| Crystal | Symmetry | Theory | Result |
|---|---|---|---|
| Ge(110) (Fd-3m) covered by YScO3(100) (Pnma), lattice match 3 | - | ML-r2SCAN+rVV10 with HSE06 band edges | valence offset (film less substrate) -3.82 eV |
| BaSr3Si2 | Pmc21 | ML-r2SCAN meta-GGA | static dielectric constant 28.8 |